Surrogate-model predictions

BN (P63/mmc), Cr on interstitial sites [0], hexagonal / ML-HSE06 / kinetic barrier to long-range diffusion: 0.27 eV
SiO2, interstitial Cu [-1], α-quartz / ML-predicted r2SCAN / energy barrier for diffusion (excluding formation): 0.21 eV
SiC (P63mc), Sc on the Si site paired with a Si vacancy carrying total charge 0, 4H / ML-r2SCAN / rate-limiting migration barrier: 5.2 eV
Y2O3, P on interstitial sites [+3], bixbyite / surrogate HSE06 / kinetic barrier to long-range diffusion: 2.01 eV
rutile TiO2, mobile interstitial Te in the +6 charge state / surrogate HSE06 / migration barrier: 1.87 eV
AlAs (F-43m), diffusing He interstitials carrying total charge 0, zinc-blende / ML-predicted r2SCAN / migration barrier: 0.9 eV
C, Re(i) in charge state +1, diamond-cubic / surrogate r2SCAN / migration barrier: 3.82 eV
GaAs (F-43m), O on the As site paired with a As vacancy, q = 0, zinc-blende / ML-predicted r2SCAN / rate-limiting migration barrier: 2.55 eV
ZnSe, interstitial Zr atoms with charge 0, zinc-blende / ML-estimated r2SCAN / migration barrier: 1.21 eV
CaF2 (Fm-3m), As interstitial [-1], fluorite-type / surrogate HSE06 / migration barrier: 0.71 eV
Au (Fm-3m), Sb migration by the vacancy mechanism, fcc, on Au's site, paired with a vacancy of Au / ML-estimated r2SCAN / diffusion barrier: 0.63 eV
wurtzite ZnO, Cu in interstitial configuration, q = +2 / surrogate HSE06 / migration barrier: 0.55 eV
Co (P63/mmc), Si(Co) diffusing via V(Co), hcp / ML-predicted r2SCAN / migration barrier: 0.75 eV
SrTiO3, I on the O site paired with a O vacancy, q = +3, tetragonal / ML-HSE06 / diffusion barrier: 1.22 eV
SiGe, ordered as zinc blende (the real alloy is random), mobile interstitial Br with charge +3 / ML-r2SCAN / activation energy for migration: 1.87 eV
SnO2, Te_O with a neighbouring V_O [+2], rutile / estimated r2SCAN / kinetic barrier to long-range diffusion: 2.66 eV
litharge-type SnO, diffusing Hf interstitials in charge state +4 / ML-predicted r2SCAN / kinetic barrier to long-range diffusion: 1.38 eV
cuprite Cu2O, interstitially diffusing Ta with charge +2 / ML-estimated r2SCAN / migration barrier: 0.72 eV
ZrO2 (P21/c), diffusing Zn interstitials in charge state +2, monoclinic / estimated r2SCAN / migration energy: 2.22 eV
GaN (P63mc), interstitially diffusing Cr [+1], wurtzite / estimated HSE06 / migration barrier: 1.53 eV
BeO (P63mc), vacancy-mediated Se diffusion, wurtzite, on O's site, paired with a vacancy of O, charge 0 / surrogate r2SCAN / energy barrier for diffusion (excluding formation): 5.13 eV
wurtzite AlN, substitutional Te on the N sublattice diffusing with a N vacancy, q = +2 / ML-estimated r2SCAN / migration barrier: 4.83 eV
silicon, substitutional Zr on the Si sublattice diffusing with a Si vacancy carrying total charge +1 / surrogate r2SCAN / long-range migration barrier: 2.26 eV
ZrSiO4, Ti on interstitial sites with charge +3, zircon-type / ML-r2SCAN / rate-limiting migration barrier: 0.48 eV